According to ML-r²SCAN, Ca$_3$Au on a zinc selenide (110) substrate has an interface energy per unit area of -2.7 J/m².